These calculated values have been blurred a little, so none is exact

Task: estimate the approximate HSE06 result for the Mg_Zn-N_O pair in InGaZnO4 (P2/m) (an ordered alloy) (remark: Mg_Zn–N_O(+4) has rearranged away from the named sites; Mg_Zn–N_O(+4) may not be converged).
Answer: ε(+4/0) above the valence band maximum 0.43 eV

Q: What does approximate HSE06 give for B on Ga's site next to a vacancy of Ga in wurtzite GaN (P63mc) (remark: B_Ga–v_Ga can rearrange into a lower defect)?
A: The neutral binding energy is 0.01 eV.

Q: What does approximate HSE06 give for Li substituting for Zn next to S at an O site in wurtzite ZnO?
A: The E_C − ε(+1/-1) is 1.77 eV.

Task: estimate the approximate HSE06 result for the first-neighbour pair formed by one Si atom in place of a host Hf atom and C on the O sublattice in polar orthorhombic HfO2 (remark: the host may rearrange around C_O(+4)).
Answer: binding energy of the +4 complex 2.79 eV

Q: What does approximate HSE06 give for a complex of Ga at a Si site and a S atom occupying an O site in α-quartz SiO2?
A: The binding energy evaluated at mid-gap is 0.96 eV.

Task: estimate the approximate HSE06 result for the nearest-neighbour configuration of a single N atom replacing O and a single Zr atom replacing Al in alpha-Al2O3 (R-3c) (remark: N_O–Zr_Al(+4) may not be converged; the host may rearrange around N_O–Zr_Al(+4); N_O(+4) may not be converged).
Answer: binding energy evaluated at the valence band's top -0.97 eV

Task: estimate the approximate HSE06 result for a complex of La on the Zr site and a H_i interstitial in monoclinic ZrO2.
Answer: fixed-charge binding energy (q = +1) 0.41 eV

Task: estimate the approximate HSE06 result for W on the Hf site paired with Y in place of one Zr atom in HfZrO4 (Pc) (an ordered alloy).
Answer: binding energy (positive if they attract) (between neutral defects) 2.86 eV

Task: estimate the approximate HSE06 result for the In_Ga-Li_Ga complex in β-Ga2O3.
Answer: ε(0/-1) referenced to the valence band edge 1.27 eV